ML-r2SCAN+rVV10 gives a Re(0001)/C54-type TiSi₂(010) stack (remark: this method failed a lab check) an ideal work of separation (W_sep) of 4.31 J m-2.

ML-r2SCAN+rVV10 gives an Ir(001)/IrO₂(100) stack (remark: this method failed a lab check) an ideal work of separation (W_sep) of 3.49 J m-2.

ML-r2SCAN+rVV10 gives Re(0001) on KCl(001) (rock salt structure) (remark: this method failed a lab check) an ideal work of separation (W_sep) of 0.43 J m-2.

ML-r2SCAN+rVV10 gives a Rh(111)/YB₆(111) stack (remark: this method failed a lab check) an ideal work of separation (W_sep) of 3.51 J m-2.

ML-r2SCAN+rVV10 predicts that a Be(0001)/NbC(001) stack (remark: this method failed a lab check) has an ideal work of separation (W_sep) of 2.06 J m-2.

ML-r2SCAN+rVV10 gives an Al₃Sc(111)/ZnTiO₃(101̄4) stack (remark: this method failed a lab check) an ideal work of separation (W_sep) of 1.49 J m-2.

ML-r2SCAN+rVV10 gives TiAl(101) on V2O5(001) (shcherbinaite structure) (remark: this method failed a lab check) an ideal work of separation (W_sep) of 3.32 J m-2.

ML-r2SCAN+rVV10 predicts that a Co(0001)/MoC(101̄0) stack (remark: this method failed a lab check) has an ideal work of separation (W_sep) of 4.81 J m-2.